Values estimated by a neural network for known or invented materials.

## PbS (100)/Ga2AsP (112) [zincblende (110)], lattice match 4
ML-r²SCAN+rVV10 with HSE06 band edges results
valence offset (film less substrate): 0.11 eV

## Pbcm CaNb2O4(100) on P63/mmc SrIn2P2(10-10)
ML-r²SCAN+rVV10 with HSE06 band edges results
valence offset (film less substrate): -0.64 eV

## AlGaAs2 (001) [zincblende (100)]/Sb2Se3 (100)
ML-r²SCAN+rVV10 with HSE06 band edges results
valence offset (film less substrate): 0.80 eV

## ZnSnAs2 (100)/NaN3 (01-12)
ML-r²SCAN+rVV10 with HSE06 band edges results
valence offset (film less substrate): 2.18 eV

## SiS2 (110)/AlGa3N4 (010) [wurtzite (11-20)]
ML-r²SCAN+rVV10 with HSE06 band edges results
valence offset (film less substrate): -1.02 eV

## Pnna SnWO4(010) on Cmcm InI(010)
ML-r²SCAN+rVV10 with HSE06 band edges results
valence offset (film less substrate): -1.05 eV

## SiC (110) (F-43m)/CaH2 (100)
ML-r²SCAN+rVV10 with HSE06 band edges results
valence offset (film less substrate): 1.16 eV

## PbI2 (0001)/AlSb (111)B
ML-r²SCAN+rVV10 with HSE06 band edges results
valence offset (film less substrate): -2.13 eV